Learned estimates of DFT results for real and hypothetical materials (not simulated directly):

| crystal | symmetry | case | theory | remark | result |
|---|---|---|---|---|---|
| Nb(110) on a K-terminated cubic perovskite-structured KMgF<sub>3</sub>(001) substrate | - | - | ML-r²SCAN+rVV10 | this method failed a lab check | ideal work of separation 0.32 J/m² |
| SrCu2O4 | I41/a | (101) surface | ML-DFT (r2SCAN) | - | γ<sub>surf</sub> 1.35 J/m² |
| RuAs<sub>3</sub> (ruthenium arsenide) | Pnma | - | ML-hybrid DFT (HSE06) | - | predicted bandgap 0.04 eV |
| Mg<sub>2</sub>Zn<sub>7</sub>Cd<sub>7</sub>Se<sub>16</sub> (magnesium zinc cadmium selenide) | P2<sub>1</sub>/m | - | ML-DFT (r2SCAN) | - | static relative permittivity 9.7 |
| monolayer SnO on Sb(0001) | - | - | ML-r²SCAN+rVV10 | - | unrelaxed W<sub>sep</sub> 0.24 J/m² |
| Cu7Au6 | R-3m | (0001) surface | ML-DFT (r2SCAN) | - | γ<sub>surf</sub> 1.11 J/m² |
| YAgGe (yttrium silver germanide) | F-43m | for T = 300 K | ML-DFT (r2SCAN) | - | isotopically pure κ<sub>ph</sub> 4.6 W/m-K |
| Ca-La-Pd-Au compound Ca<sub>3</sub>La<sub>9</sub>Pd<sub>2</sub>Au<sub>2</sub> | P1 | - | ML-DFT (r2SCAN) | - | predicted bandgap 0.00 eV |
| NaC<sub>6</sub>O<sub>2</sub>Cl<sub>4</sub> | P2<sub>1</sub>/c | - | ML-hybrid DFT (HSE06) | - | predicted bandgap 1.44 eV |
| In0.875Ga0.125As/In0.25Al0.75P on In0.875Ga0.125As(001) | - | - | ML-HSE06 + SOC | this method failed a lab check | valence band lineup (In<sub>0.875</sub>Ga<sub>0.125</sub>As measured from In<sub>0.25</sub>Al<sub>0.75</sub>P) 0.38 eV |
| Mg<sub>6</sub>PN<sub>3</sub> | Ia-3 | (100) slab | ML-r²SCAN+rVV10 | - | γ<sub>surf</sub> 1.46 J/m² |
| 63.4HfO<sub>2</sub>–24.2Al<sub>2</sub>O<sub>3</sub>–12.4ZrO<sub>2</sub> glass (mol%) | - | - | ML-r²SCAN+rVV10 | a learned potential made the glass | elastic modulus 153 GPa |
| amorphous Co66Fe20La14 | - | - | ML-DFT (r2SCAN) | a learned potential made the glass | energy of formation 0.07 eV per atom |
| CoPt | C2/m | (001) surface | ML-DFT (r2SCAN) | - | γ<sub>surf</sub> 1.80 J/m² |
| SmSiSnIr<sub>2</sub> | C2/m | - | ML-DFT (r2SCAN) | - | enthalpy of formation -0.87 eV per atom |
| Ta<sub>2</sub>Rh<sub>5</sub>Ge (tantalum rhodium germanide) | Pbam | (041) slab | ML-DFT (r2SCAN) | - | r²SCAN adsorption energy of O -1.46 eV |
| Ta<sub>4</sub>CuC (tantalum copper carbide) | C2/m | - | ML-DFT (r2SCAN) | - | bulk elastic modulus 222 GPa |
| LiNbO3-type MnSnO<sub>3</sub> | - | - | ML-r²SCAN+U | - | modulus of rigidity 79 GPa |
| 38.7In<sub>2</sub>O<sub>3</sub>–22.6Ga<sub>2</sub>O<sub>3</sub>–32.3SiO<sub>2</sub>–6.5GeO<sub>2</sub> glass (mol%) | - | - | ML-DFT (r2SCAN) | a learned potential made the glass | static k value 11.7 |
| CuIr<sub>2</sub>S<sub>5</sub> (copper iridium sulfide) | Pmn2<sub>1</sub> | - | ML-r²SCAN+rVV10 | - | predicted bandgap 0.00 eV |
| Li<sub>3</sub>V(SO<sub>4</sub>)<sub>3</sub> | P-1 | (001) slab | ML-DFT (r2SCAN) | - | γ<sub>surf</sub> 0.37 J/m² |
| Eu3CoC4 | C2/m | (001) surface | ML-r²SCAN+rVV10 | - | γ<sub>surf</sub> 0.96 J/m² |
| Ho2Mn2Ag2SO11 | I41/amd | (114) surface | ML-DFT (r2SCAN) | 4f levels left out | valence band maximum below the vacuum level 5.63 eV |
| YMn6As4 | P-6m2, #187 | - | ML-DFT (r2SCAN) | - | enthalpy of formation -0.56 eV per atom |